Estimated by a model fitted to DFT

## orthorhombic NiGe (001)/tetragonal MnIr (110) stack
ML-r²SCAN+rVV10 results
work of separation: 3.46 J/m^2

## cubic Y₂C₃ (100)/cubic Mg₃NF₃ (100) stack
ML-r²SCAN+rVV10 results
remark: this method failed a lab check: work of separation
work of separation: 1.03 J/m^2

## tetragonal NbGa₃ (001)/hexagonal Mg (0001) stack
ML-r²SCAN+rVV10 results
work of separation: 2.23 J/m^2

## hexagonal Zr₂InN (0001)/cubic BN (111)A stack
ML-r²SCAN+rVV10 results
remark: this method failed a lab check: work of separation
work of separation: 4.05 J/m^2

## P4/mmm NbIr(101) on Pm-3m Pd3Sn(111)
ML-r²SCAN+rVV10 results
work of separation: 3.97 J/m^2

## orthorhombic CrB (111)/monoclinic HfO₂ (101̄) stack
ML-r²SCAN+rVV10 results
remark: this method failed a lab check: work of separation
work of separation: 1.9 J/m^2

## tetragonal FeNi (100)/tetragonal Ir₃Si (001) stack
ML-r²SCAN+rVV10 results
work of separation: 4.58 J/m^2

## cubic ZrB₁₂ (100)/orthorhombic AlGaN₂ (100) [wurtzite (11-20)] stack
ML-r²SCAN+rVV10 results
remark: this method failed a lab check: work of separation
work of separation: 3.45 J/m^2

## orthorhombic W₂C (010)/tetragonal VNi₃ (112) stack
ML-r²SCAN+rVV10 results
work of separation: 4.97 J/m^2

## Immm V3B4(001) on P63/mmc Ti(10-11)
ML-r²SCAN+rVV10 results
work of separation: 5.35 J/m^2

## hexagonal SrIn₂P₂ (0001)/hexagonal LaSeF (0001) stack
ML-r²SCAN+rVV10 results
work of separation: 0.99 J/m^2

## cubic Co₂FeGa (100)/cubic ZnAl₂O₄ (100) stack
ML-r²SCAN+rVV10 results
remark: this method failed a lab check: work of separation
work of separation: 2.76 J/m^2

## cubic Co₂MnSi (111)/tetragonal NbAs (103) stack
ML-r²SCAN+rVV10 results
work of separation: 3.28 J/m^2

## Pm-3m NbRh3(110) on Pm-3m CsBr(110)
ML-r²SCAN+rVV10 results
remark: this method failed a lab check: work of separation
work of separation: 0.75 J/m^2

## Pm-3m TmMg(100) on P63/mmc Mg(10-10)
ML-r²SCAN+rVV10 results
work of separation: 1.72 J/m^2

## Fm-3m NaF(100) on Fm-3m RbI(100)
ML-r²SCAN+rVV10 results
work of separation: 0.22 J/m^2